Surrogate-model predictions for real and hypothetical materials (not first-principles results)

## Y2Mg5Fe2Cu4P4Ru2 in I-4m2, tetragonal
ML-r²SCAN results
Fermi-level density of states: 0.32 per eV per atom

## Sn2RhTi in Pnma, orthorhombic
ML-r²SCAN results
Fermi-level density of states: 0.46 per eV per atom

## Ir2Ni15ZnV2La4 in Fm-3m, cubic
ML-r²SCAN results
Fermi-level density of states: 0.67 per eV per atom

## Ir5Co3VAl5 in Cmc21, orthorhombic
ML-r²SCAN results
Fermi-level density of states: 0.30 per eV per atom